Surrogate-model predictions

wurtzite AlN, Sc replacing an Al atom beside Be at an Al site | ML-predicted HSE06 | binding energy in the neutral charge state: 0.12 eV
orthorhombic Si2N2O, Be on Si's site next to interstitial Li | estimated HSE06 | energy released by the reaction Be_Si(0) + Li_i(+1) → Be_Si–Li_i(+1): 0.78 eV
zinc-blende BN, hafnium replacing a boron atom next to a copper atom at an interstitial site | ML-estimated HSE06 (remark: shallow levels aren't counted) | ε(+2/+1) referenced to the valence band edge: 3.56 eV
α-quartz SiO2, nearest-neighbor pair of a Na interstitial and an As atom occupying a Si site | ML-estimated HSE06 | binding energy (positive if they attract) (As_Si(-1) + Na_i(+1) → As_Si–Na_i(0)): 1.65 eV
monoclinic HfO2, nearest-neighbour pair of the Nb_Hf substitutional defect and Zr occupying one Hf site | surrogate HSE06 (remark: shallow levels aren't counted) | +1/0 level, VBM-referenced: 3.75 eV
β-Si3N4, Br_N-C_Si complex | ML-HSE06 | charge-conserving binding energy for Br_N(0) + C_Si(-2) → Br_N–C_Si(-2): 3.31 eV
germanium, nearest-neighbor pair of S replacing a Ge atom and P substituting for Ge | estimated HSE06 | energy lowering upon pairing, P_Ge(+1) + S_Ge(0) → P_Ge–S_Ge(+1): 0.92 eV
wurtzite ZnO [P63mc], substitutional Sr on the Zn site directly beside Na at a site normally held by Zn | surrogate HSE06 (remark: shallow levels aren't counted) | thermodynamic charge transition level (0/-1) from the valence band: 0.2 eV